Estimates for ideal, clean interfaces

surrogate r2SCAN+rVV10 predicts that LaZn(110) (Pm-3m) on Sr4P2O(001) (I4/mmm) (remark: this method failed a lab check: work of separation) has an interfacial work of separation of 0.98 J m-2.
surrogate r2SCAN+rVV10 gives HfO2(10-1) (P21/c) on HgCdO2(11-1) (C2/m) an interfacial work of separation of 1.41 J m-2.
surrogate r2SCAN+rVV10 gives LaZn(110) (Pm-3m) on CuAu(001) (P4/mmm) an interfacial work of separation of 2.88 J m-2.
surrogate r2SCAN+rVV10 predicts that NbB(010) (Cmcm) on GeO2(100) (P42/mnm) (remark: this method failed a lab check: work of separation) has an interfacial work of separation of 3.55 J m-2.
surrogate r2SCAN+rVV10 gives Ir(111) on BaF2(111) (fluorite structure) (remark: this method failed a lab check: a work of adhesion's change between two substrates) an interfacial work of separation of 0.59 J m-2.
surrogate r2SCAN+rVV10 gives ScAl3(100) (Pm-3m) on NbRu(101) (P4/mmm) an interfacial work of separation of 3.84 J m-2.
surrogate r2SCAN+rVV10 gives Co2MnGa(110) (Fm-3m) on AlAs(110) (F-43m) (remark: this method failed a lab check: work of separation) an interfacial work of separation of 2.31 J m-2.
surrogate r2SCAN+rVV10 predicts that ZrTe(10-10) (P-6m2) on Co2MnSn(100) (Fm-3m) has an interfacial work of separation of 1.87 J m-2.
surrogate r2SCAN+rVV10 gives SrRuO3(010) (Pnma) on ErMg(110) (Pm-3m) an interfacial work of separation of 4.82 J m-2.
surrogate r2SCAN+rVV10 gives VTc(110) (Pm-3m) on Au(111) (Fm-3m) an interfacial work of separation of 3.42 J m-2.
surrogate r2SCAN+rVV10 predicts that Ni(001) on a Si-terminated CoSi(111) substrate (remark: this method has passed no lab check, and failed one on pairs that react) has an interfacial work of separation of 4.32 J m-2.
surrogate r2SCAN+rVV10 predicts that NiB(111) (Cmcm) on Y2C(10-14) (R-3m) has an interfacial work of separation of 3.33 J m-2.
surrogate r2SCAN+rVV10 predicts that CaAg(010) (Cmcm) on MgF2(100) (P42/mnm) (remark: this method failed a lab check: work of separation) has an interfacial work of separation of 0.72 J m-2.
surrogate r2SCAN+rVV10 predicts that W(110) (Im-3m) on Pt2Te3(0001) (R-3m) has an interfacial work of separation of 1.99 J m-2.
surrogate r2SCAN+rVV10 gives Al(110) (Fm-3m) on SiO2(10-11) (P3221) (remark: this method failed a lab check: work of separation) an interfacial work of separation of 2.15 J m-2.
surrogate r2SCAN+rVV10 predicts that SnO2(110) (P42/mnm) on KO(010) (Cmce) has an interfacial work of separation of 0.84 J m-2.